Estimates from a network trained on simulations (not simulated directly)

ML-r2SCAN+rVV10 run on a-Ge₀.₅₁S₀.₃Se₀.₁₉ (remark: a learned potential made the glass) finished: volumetric mass density = 4.13 g/cm³
ML-r2SCAN+rVV10 run on amorphous In47Ga21Si19Ge13 oxide (remark: a learned potential made the glass) finished: volumetric mass density = 5.34 g/cm³
ML-r2SCAN+rVV10 run on a-Hf₀.₆₈Ti₀.₁₅Al₀.₀₉La₀.₀₈O₁.₉₂ (remark: a learned potential made the glass) finished: volumetric mass density = 8.00 g/cm³
ML-r2SCAN+rVV10 run on a-Ta₀.₅Ga₀.₃Bi₀.₁₃La₀.₀₇O₂ (remark: a learned potential made the glass) finished: volumetric mass density = 7.12 g/cm³
ML-r2SCAN+rVV10 run on a-Zn₀.₈₅Al₀.₁W₀.₀₅Ox (remark: a learned potential made the glass) finished: volumetric mass density = 5.48 g/cm³
ML-r2SCAN+rVV10 run on amorphous Ge32S26Te42 (remark: a learned potential made the glass) finished: volumetric mass density = 4.53 g/cm³
ML-r2SCAN+rVV10 run on amorphous Hf78La22 oxynitride with 23% N (remark: a learned potential made the glass) finished: volumetric mass density = 8.86 g/cm³
ML-r2SCAN+rVV10 run on a-Si₀.₅₇Sn₀.₄₃Ox (remark: a learned potential made the glass) finished: volumetric mass density = 3.89 g/cm³
ML-r2SCAN+rVV10 run on a-Hf₀.₆₄Ti₀.₁₈La₀.₁₈O₁.₉₁ (remark: a learned potential made the glass) finished: volumetric mass density = 7.92 g/cm³
ML-r2SCAN+rVV10 run on a-S₀.₃₄Sb₀.₃₃As₀.₂₃Se₀.₁ (remark: a learned potential made the glass) finished: volumetric mass density = 4.51 g/cm³
ML-r2SCAN+rVV10 run on amorphous Si64B36 oxynitride with 60% N (remark: a learned potential made the glass) finished: volumetric mass density = 2.51 g/cm³
ML-r2SCAN+rVV10 run on tin zinc gallium titanium oxide glass (Zn/(Sn+Zn+Ga+Ti) = 0.3, Ga/(Sn+Zn+Ga+Ti) = 0.17, Ti/(Sn+Zn+Ga+Ti) = 0.15) (remark: a learned potential made the glass) finished: volumetric mass density = 5.80 g/cm³
ML-r2SCAN+rVV10 run on amorphous aluminum zirconium oxynitride (Al₀.₈₂Zr₀.₁₈O₀.₆₃₆N₀.₆₃₆) (remark: a learned potential made the glass) finished: volumetric mass density = 3.66 g/cm³
ML-r2SCAN+rVV10 run on amorphous Si79Sr21 oxynitride with 43% N (remark: a learned potential made the glass) finished: volumetric mass density = 3.13 g/cm³
ML-r2SCAN+rVV10 run on a-S₀.₈₅Ag₀.₁₅ (remark: a learned potential made the glass) finished: volumetric mass density = 3.15 g/cm³
ML-r2SCAN+rVV10 run on a-B₀.₇₁Ca₀.₂₉O₁.₃₅ (remark: a learned potential made the glass) finished: volumetric mass density = 2.50 g/cm³
ML-r2SCAN+rVV10 run on a-W₀.₆₅Zr₀.₃₅O₂.₆₅ (remark: a learned potential made the glass) finished: volumetric mass density = 5.44 g/cm³
ML-r2SCAN+rVV10 run on amorphous Nb30S63Te7 (remark: a learned potential made the glass) finished: volumetric mass density = 3.97 g/cm³
ML-r2SCAN+rVV10 run on amorphous aluminum lanthanum silicon oxynitride (Al₀.₇₇La₀.₁₇Si₀.₀₆O₀.₆₁₂N₀.₆₁₂) (remark: a learned potential made the glass) finished: volumetric mass density = 3.90 g/cm³
ML-r2SCAN+rVV10 run on a-Ge₀.₈₆Ga₀.₀₉Sn₀.₀₅Ox (remark: a learned potential made the glass) finished: volumetric mass density = 3.83 g/cm³
ML-r2SCAN+rVV10 run on a-Si₀.₅₁P₀.₄₉O₂.₂₄ (remark: a learned potential made the glass) finished: volumetric mass density = 2.40 g/cm³
ML-r2SCAN+rVV10 run on a-Al₀.₆₈Si₀.₂₃La₀.₀₉O₁.₆₁ (remark: a learned potential made the glass) finished: volumetric mass density = 3.33 g/cm³
ML-r2SCAN+rVV10 run on amorphous Zn61Hf18Ge13Sb8 oxide (remark: a learned potential made the glass) finished: volumetric mass density = 6.39 g/cm³
ML-r2SCAN+rVV10 run on amorphous barium aluminum oxynitride (Ba₀.₅₁Al₀.₄₉O₀.₄₉₈N₀.₄₉₈) (remark: a learned potential made the glass) finished: volumetric mass density = 4.70 g/cm³
ML-r2SCAN+rVV10 run on a-Se₀.₆₈Nb₀.₂₁Te₀.₁₁ (remark: a learned potential made the glass) finished: volumetric mass density = 4.73 g/cm³
ML-r2SCAN+rVV10 run on a-Bi₀.₅₁Si₀.₃₇B₀.₁₂O₁.₆₉ (remark: a learned potential made the glass) finished: volumetric mass density = 6.07 g/cm³
ML-r2SCAN+rVV10 run on amorphous Al84Si14Zr2 oxynitride with 50% N (remark: a learned potential made the glass) finished: volumetric mass density = 3.16 g/cm³
ML-r2SCAN+rVV10 run on amorphous Ti56Y44 oxynitride with 12% N (remark: a learned potential made the glass) finished: volumetric mass density = 4.60 g/cm³
ML-DFT-r2SCAN run on Ti₀.₄₃Ta₀.₂₈Zr₀.₁₇P₀.₁₂ metallic glass (remark: a learned potential made the glass) finished: volumetric mass density = 8.33 g/cm³
ML-r2SCAN+rVV10 run on a-Al₀.₇₄Nb₀.₂₃Hf₀.₀₃O₁.₇₄ (remark: a learned potential made the glass) finished: volumetric mass density = 3.96 g/cm³
ML-r2SCAN+rVV10 run on amorphous silicon yttrium tin oxynitride (Si₀.₅₈Y₀.₂₇Sn₀.₁₅O₁.₀₉₃N₀.₅₁₄) (remark: a learned potential made the glass) finished: volumetric mass density = 4.09 g/cm³
ML-r2SCAN+rVV10 run on amorphous Ge33Si30Te37 (remark: a learned potential made the glass) finished: volumetric mass density = 4.66 g/cm³